Approximate values: calculated results with some random noise added.

The approximate r2SCAN result for the E_rel (As site, GaAs interior, main interface site = 0) of the C-on-As substitutional defect at the interface of AlAs on (001)-oriented GaAs (impurity sheet density 1.56×10¹⁴ cm⁻²) is about 0.45 eV.
With exchange and correlation described by approximate r2SCAN, the three-dimensional migration energy for migration of the Sb interstitial in LaAlO3 (R-3c, rhombohedral, rhombohedral, triply positive) is about 1.62 eV.
Note on the vacancy–Al complex (V_O–Al_Y) in C-type Y2O3: lowest energy found relative to the nearest-neighbour configuration for defects 4.51 Å apart in charge state +2 with approximate r2SCAN is about 1.43 eV.
The predicted E_seg,min for the Pt host with Re solute at T = 500 K, using approximate r2SCAN, is about -0.30 eV.
With approximate HSE06, the E_CBM - E(+1/+3) for Sb on Sn's site next to a vacancy of O in rutile SnO2 (P42/mnm) is about 1.02 eV.
The shift in the band lineup of Ge with respect to Si that approximate r2SCAN assigns to the Ge/Si(110) heterojunction with Pb on an interfacial Ge or Si site (impurity sheet density 0.8×10¹⁴ cm⁻²) is about -0.03 eV.
Evaluating the E(-1/0) - E_VBM for the F–Hf complex (F_i–Hf_Si) in low quartz (SiO2) (remark: the host may rearrange around Hf_Si–F_i(0); Hf_Si–F_i can rearrange into a lower defect) with approximate HSE06 gives about 1.51 eV.
The approximate HSE06 prediction for the dopant energy in bulk Al0.25Ga0.75N relative to bulk GaN of Cd in place of Al or Ga at the interface of Al0.25Ga0.75N on GaN(0001) (2.85×10¹⁴ per cm²) is -0.01 eV.
